# Values estimated by a neural network for real and hypothetical materials (not simulated directly)

hexagonal Zr2BiIn2 [P63/mmc, hexagonal] / ML-DFT (r2SCAN) / elastic constant C12 71 GPa
LiIrGe [P4/nmm] / ML-DFT (r2SCAN) / V/N 15.5 Å3/atom
orthorhombic Na3Gd(GeO3)3 [Ama2, orthorhombic] / ML-DFT (r2SCAN) / mean phonon frequency 348 cm⁻¹
monoclinic Sr2CaAl2P4 [C2/m, monoclinic] / ML-DFT (r2SCAN) / elastic constant C33 90 GPa
tetragonal Ni5GeB [P4/mmm, tetragonal] / ML-DFT (r2SCAN) / ν 0.328
triclinic Re15H13NO7S [P-1, triclinic] / ML-r2SCAN + spin-orbit coupling / band gap Eg including spin-orbit coupling (r2SCAN) 1.06 eV
tetragonal Y2FeAgC [P4/mmm, tetragonal] / ML-DFT (r2SCAN) / interconnect figure of merit ρλ 23.7 ×10⁻¹⁶ Ω m²
orthorhombic Ba2CuH4Cl [Ama2, orthorhombic] / ML-r2SCAN shifted to the HSE06 gap / direct absorption coefficient at 589 nm 0.0 per μm
rhombohedral ZnGa12Rh6 [R-3, rhombohedral] / ML-DFT (r2SCAN) / imaginary part of the interband dielectric function at 2 eV 20.0
orthorhombic LiHf3Pd2N [Pmma, orthorhombic] / ML-DFT (r2SCAN) / total DOS at the Fermi energy 0.478 per eV per atom
monoclinic As2TeSeBr2 [Pm, monoclinic] / ML-r2SCAN+rVV10 / energy distance from the lowest conduction band to the next 0.41 eV
Ca2CuGe3 [Fmmm] / ML-DFT (r2SCAN) / lightness (L*) 73.3
hexagonal CoCuSi [P-6, hexagonal] / ML-DFT (r2SCAN) / spectral reflectance R(λ) at 650 nm 53.6 %
tetragonal LiAgGa2Te4 [I-4, tetragonal] / ML-r2SCAN+rVV10 shifted to the HSE06 gap / refractive index along the c axis at 589 nm 3.26
orthorhombic BaZnGeSe4 [Ama2, orthorhombic] / ML-r2SCAN+rVV10 and r2SCAN / absolute infrared intensity of the most intense band 232 km/mol
Ra3MgTaNbO9 [P3m1] / ML-DFT (r2SCAN) / m* of holes parallel to the (001) plane 2.21 m₀